Machine-learning estimates, not calculations

{"compound": "zinc-blende GaAs", "system": "W_Ga-Cr_i complex", "method": "surrogate HSE06", "binding energy (positive if they attract) (W_Ga(0) + Cr_i(+1) → W_Ga–Cr_i(+1)) [eV]": 0.82}
{"compound": "4H-silicon carbide", "space_group": "P6_3mc, hexagonal", "system": "defect pair of vanadium incorporated on the silicon sublattice and an interstitial chromium atom", "method": "estimated HSE", "remark": "shallow levels aren't counted", "transition level above valence band (+1/0) [eV]": 1.69}
{"compound": "α-quartz SiO2", "system": "P substituting for O and a single Nb atom replacing Si side by side", "method": "ML-predicted HSE06", "binding energy of the pair in charge state +1 [eV]": 1.09}
{"compound": "diamond cubic Si", "space_group": "Fd-3m", "system": "complex of C at an interstitial site and a single Co interstitial at nearest-neighbour separation", "method": "ML-predicted HSE06", "binding energy (positive if they attract) (between neutral defects) [eV]": 1.56}
{"compound": "beta-Si3N4", "space_group": "P63/m", "system": "single C atom replacing Si next to substitutional Mg on the Si site", "method": "ML-HSE06", "remark": "shallow levels aren't counted", "thermodynamic 0/-1 level above the valence band [eV]": 0.94}
{"compound": "diamond", "system": "Ge on C's site next to interstitial Li", "method": "ML-estimated HSE06", "fixed-charge binding energy for Ge_C(0) + Li_i(0) → Ge_C–Li_i(0) [eV]": 0.67}
{"compound": "2H-MoS2", "space_group": "P63/mmc", "system": "nearest-neighbor pair of the Mo vacancy and Nb in place of one Mo atom", "method": "ML-predicted HSE06", "remark": "shallow levels aren't counted", "-1/-2 charge-state transition energy above the VBM [eV]": 0.65}
{"compound": "bulk hexagonal BN", "system": "La on B's site next to interstitial Ni", "method": "ML-estimated HSE06", "neutral binding energy [eV]": 1.27}
{"compound": "alpha-Al2O3", "space_group": "R-3c", "system": "Fe on Al's site next to Ga on Al's site", "method": "ML-estimated HSE06", "remark": "shallow levels aren't counted", "transition level above valence band (-3/-4) [eV]": 8.09}
{"compound": "rutile GeO2", "system": "nearest-neighbour configuration of the Hf_Ge substitutional defect and Ga occupying one Ge site", "method": "surrogate HSE06", "remark": "shallow levels aren't counted", "0/-1 ionization level above the VBM [eV]": 0.3}
{"compound": "InGaZnO4", "space_group": "P2/m", "system": "Be-on-Zn substitution and a single N atom replacing O on neighbouring sites, an ordered alloy", "method": "ML-predicted HSE06", "reaction energy gain for Be_Zn(0) + N_O(-1) → Be_Zn–N_O(-1) [eV]": -0.07}
{"compound": "wurtzite GaN", "system": "As_N-Na_Ga pair", "method": "surrogate HSE06", "remark": "shallow levels aren't counted", "E(-1/-2) − E_VBM [eV]": 2.03}
{"compound": "wurtzite AlN", "space_group": "P63mc", "system": "nearest-neighbor pair of Ti at an Al site and Sn in place of one Al atom", "method": "surrogate HSE06", "binding energy (positive if they attract) (Sn_Al(-1) + Ti_Al(-1) → Sn_Al–Ti_Al(-2)) [eV]": 0.23}
{"compound": "hafnon, HfSiO4", "system": "single Al atom replacing Si in the first coordination shell of the Na interstitial", "method": "ML-HSE06", "binding energy with pair and constituents neutral [eV]": 6.76}
{"compound": "BeO", "space_group": "P63mc", "system": "+1 state of interstitial Sc atoms, wurtzite", "method": "estimated HSE06", "diffusion barrier [eV]": 1.05}
{"compound": "β-Ga2O3", "space_group": "C2/m", "system": "Hf on Ga's site next to Re on Ga's site", "method": "ML-predicted HSE06", "remark": "shallow levels aren't counted", "+2/+1 level, VBM-referenced [eV]": 3.17}
{"compound": "HfO2", "space_group": "P21/c", "system": "S(O) diffusing via V(O) in the -2 charge state, monoclinic", "method": "ML-r2SCAN", "activation energy for migration [eV]": 3.39}
{"compound": "monoclinic ZrO2", "system": "interstitially diffusing Co in charge state +2", "method": "estimated r2SCAN", "energy barrier for diffusion (excluding formation) [eV]": 3.16}
{"compound": "bixbyite Sc2O3", "system": "nearest-neighbour configuration of Si substituting for O and an interstitial Cl atom", "method": "ML-predicted HSE06", "remark": "shallow levels aren't counted", "ε(+3/+1) referenced to the valence band edge [eV]": 2.86}
{"compound": "HfZrO4", "space_group": "Pc", "system": "Li on the Hf site beside La substituting for Zr, an ordered alloy", "method": "ML-predicted HSE06", "pair binding energy (La_Zr(0) + Li_Hf(+1) → La_Zr–Li_Hf(+1)) [eV]": 1.43}
{"compound": "hexagonal La2O3", "system": "P on the La sublattice directly beside W substituting for La", "method": "surrogate HSE06", "remark": "shallow levels aren't counted", "E(-2/-3) − E_VBM [eV]": 4.6}
{"compound": "fluorite CaF2", "system": "Na_Ca substitutional defect adjacent to one Co atom in an interstitial position", "method": "surrogate HSE06", "binding energy for Na_Ca(-1) + Co_i(+3) → Na_Ca–Co_i(+2) [eV]": 1.98}
{"compound": "cubic BAs", "system": "As on B's site next to O on As's site", "method": "ML-HSE06", "remark": "shallow levels aren't counted", "E(+1/0) − E_VBM [eV]": 1.39}
{"compound": "zinc-blende GaP", "system": "F on P's site next to interstitial N", "method": "ML-predicted HSE06", "remark": "shallow levels aren't counted", "transition level above valence band (+1/0) [eV]": 1.25}
{"compound": "SnO2", "space_group": "P42/mnm", "system": "+5 state of diffusing W interstitials, rutile", "method": "ML-predicted HSE06", "migration enthalpy [eV]": 1.47}
{"compound": "MgO", "space_group": "Fm-3m", "system": "Cl_O-C_i complex", "method": "ML-HSE06", "remark": "shallow levels aren't counted", "transition level above valence band (+3/+2) [eV]": 2.03}
{"compound": "wurtzite ZnO", "system": "C at an O site next to a Be interstitial", "method": "ML-HSE06", "remark": "shallow levels aren't counted", "location of ε(+2/+1) above the valence band edge [eV]": 0.57}
{"compound": "bixbyite In2O3", "space_group": "Ia-3", "system": "Mg on In's site next to interstitial O", "method": "ML-estimated HSE06", "complex binding energy with E_F at the conduction band's bottom [eV]": 0.18}
{"compound": "zircon, ZrSiO4", "system": "B on Zr's site next to Sr on Zr's site", "method": "ML-estimated HSE06", "neutral binding energy [eV]": 1.63}